Machine-learning estimates, not calculations

Crystal & Theory & Work of separation [J/m²] \\
\hline
hexagonal Zr(0001)/hexagonal Ti(10$\bar{1}$0) interface & ML-estimated r²SCAN+rVV10 & 3.87 \\